As for Fe4Ga3GdO12, its ML-estimated highest phonon frequency is 719 cm⁻¹.
As for the barium mercury sulfide Ba0.25Hg0.75S, its ML-estimated band gap is 2.68 eV.
As for Ge3N9NdSrTa2, its ML-estimated band gap is 2.49 eV.
As for triclinic Sr2Al8GeH8C5N (P-1), its ML-estimated average volume per atom is 12.59 Å³ per atom.